Learned estimates of DFT results (not first-principles results).

crystal & functional & remark & work of separation [J/m2] \\
\hline
fcc Al(111)/tetragonal WSi$_2$(001) stack & ML-r2SCAN+rVV10 & this method failed a lab check & 2.51 \\
C2/m Ni3Sn4(001) on I4/mmm In(001) & ML-r2SCAN+rVV10 & this method failed a lab check & 1.49 \\
Cmcm Zr3AlN(021) on P-6m2 TaN(10-10) & ML-r2SCAN+rVV10 & this method failed a lab check & 3.48 \\
cubic ZnFe$_2$O$_4$(100)/cubic TaN(100) stack, fit 2 & ML-r2SCAN+rVV10 & this method failed a lab check & 3.06 \\